Estimated by a model fitted to DFT

KNbO3 (100) covered by ScAs (100) was studied in surrogate r²SCAN+rVV10 (remark: this method failed a lab check: work of separation), where its work of separation equals 0.5 J m-2.

Within surrogate r²SCAN+rVV10, Ia-3 Dy2O3(110) on F-43m CdSe(110) is found to have a work of separation of 0.7 J m-2.

Within surrogate r²SCAN+rVV10, Li2CeP2 (0001) covered by HfTe5 (010) (remark: this method failed a lab check: work of separation) is found to have a work of separation of 0.3 J m-2.

Within surrogate r²SCAN+rVV10, TiN (100) covered by Nb5Te4 (110) is found to have a work of separation of 0.8 J m-2.

La2O2Se (01-11) covered by Fe2B (101) was studied in surrogate r²SCAN+rVV10 (remark: this method failed a lab check: work of separation), where its work of separation equals 1.6 J m-2.

Within surrogate r²SCAN+rVV10, PbSe (100) covered by MnO2 (100) is found to have a work of separation of 0.9 J m-2.

Within surrogate r²SCAN+rVV10, the interface between Ba (110) and TiSi (001) (FeB type) (remark: this method has passed no lab check, and failed one on pairs that react) is found to have a work of separation of 1.5 J m-2.

Ag (110) covered by Ta2Si (101) was studied in surrogate r²SCAN+rVV10, where its work of separation equals 2.6 J m-2.

Within surrogate r²SCAN+rVV10, K2UO4 (001) covered by ScPdSb (100) is found to have a work of separation of 0.7 J m-2.

Within surrogate r²SCAN+rVV10, P4/mmm FePt(100) on Fm-3m VH2(111) is found to have a work of separation of 3.7 J m-2.

Within surrogate r²SCAN+rVV10, the interface between Sc (0001) and SrSnO3 (001) (orthorhombic perovskite type) (remark: this method failed a lab check: a work of adhesion's change between two substrates) is found to have a work of separation of 5.2 J m-2.

CuSe2 (010) covered by Ti3Al (0001) was studied in surrogate r²SCAN+rVV10, where its work of separation equals 3.2 J m-2.

Within surrogate r²SCAN+rVV10, YMg (100) covered by Y4C5 (110) is found to have a work of separation of 2 J m-2.

Within surrogate r²SCAN+rVV10, Pb2OClF (010) covered by HoRh (110) (remark: this method failed a lab check: work of separation) is found to have a work of separation of 1.2 J m-2.

Within surrogate r²SCAN+rVV10, I-43d Y2C3(110) on Fm-3m Rb2PtCl6(110) (remark: this method failed a lab check: work of separation) is found to have a work of separation of 2.1 J m-2.

LaZn5 (0001) covered by Ta (110) was studied in surrogate r²SCAN+rVV10, where its work of separation equals 3.7 J m-2.